Estimates, from a fitted model

For each compound: ML-estimated band gap [eV]; ML-estimated α_L [10⁻⁶/K]; ML-estimated modulus of compression [gigapascals]
Ba0.96Ca0.04TaO2N | 1.9 9 170
Cs4S(TeSe3)4 | 1.6 29 14
LiSnAs | 0.55 18 37
ZnLiPSe4 | 2.4 14 30
Cs4SnI6 | 3.1 39 9
La3O4 | 4.7 14 110
Ge0.85Sn0.15Te | 0.60 15 35
SmAl1.88Ga0.12Br8 | 4.6 26 11
YSmO3 | 5.4 9 150
Cl12CoRb4Sb2 | 2.3 31 18
BaBiSb3 | 0.19 15 32
CsCeMnS3 (Cmcm) | 1.9 18 27
In2Bi3Se7F | 0.9 16 46
K5SiAs3 | 1.3 30 20
K2Ni3O4 (P63/mmc) | 2.1 18 60
SrMg2As2 (P-3m1) | 1.7 14 49